Estimates for ideal, clean interfaces

At the ML-r2SCAN+rVV10 level, HfO2(010) [Pbca] grown on rhombohedral B(01-12) shows a work of separation of 3.64 J/m2.
According to ML-r2SCAN+rVV10, R-3c Al2O3(0001) on P-3m1 Ge2Sb2Te5(0001) has a work of separation of 0.41 J/m2.
According to ML-r2SCAN+rVV10, Fd-3m LaNi2(110) on P63/mmc Ti2AlN(0001) has a work of separation of 3.8 J/m2.
According to ML-r2SCAN+rVV10, cubic PtAl(110) grown on orthorhombic CsCuO(100) (remark: this method failed a lab check: work of separation) has a work of separation of 1.07 J/m2.
At the ML-r2SCAN+rVV10 level, Pnma BaCu2Se2(101) on Fm-3m PbSe(111) shows a work of separation of 0.72 J/m2.
According to ML-r2SCAN+rVV10, hexagonal Hf2S(0001) grown on cubic TiNiSn(110) (remark: this method failed a lab check: work of separation) has a work of separation of 3.79 J/m2.
At the ML-r2SCAN+rVV10 level, Im-3m Fe(110) on Fm-3m ZrO2(111) (remark: this method failed a lab check: work of separation) shows a work of separation of 1.59 J/m2.
According to ML-r2SCAN+rVV10, hexagonal ScTe(10-10) grown on rhombohedral RbErS2(0001) (remark: this method failed a lab check: work of separation) has a work of separation of 0.3 J/m2.
According to ML-r2SCAN+rVV10, orthorhombic Y4C5(010) grown on cubic Ba3SnO(100) has a work of separation of 1.55 J/m2.
At the ML-r2SCAN+rVV10 level, NiAl(110) on a SrMoO4(112) (scheelite structure) substrate (remark: this method failed a lab check: a work of adhesion's change between two substrates) shows a work of separation of 0.76 J/m2.
At the ML-r2SCAN+rVV10 level, tetragonal NbTe4(100) grown on monoclinic ZrO2(11-1) (remark: this method failed a lab check: work of separation) shows a work of separation of 0.43 J/m2.
At the ML-r2SCAN+rVV10 level, tetragonal TaNi2(110) grown on hexagonal V2AlC(0001) shows a work of separation of 5.14 J/m2.
According to ML-r2SCAN+rVV10, rhombohedral KLaO2(0001) grown on orthorhombic Ba3P4(010) has a work of separation of 0.55 J/m2.
According to ML-r2SCAN+rVV10, P63/mmc Pm(0001) on Pm-3n V3Si(100) has a work of separation of 3.13 J/m2.
According to ML-r2SCAN+rVV10, cubic LaMg2(111) grown on cubic KCl(100) (remark: this method failed a lab check: work of separation) has a work of separation of 0.27 J/m2.
At the ML-r2SCAN+rVV10 level, hexagonal Ti2GaN(0001) grown on cubic ZnAl2O4(111) (remark: this method failed a lab check: work of separation) shows a work of separation of 3.57 J/m2.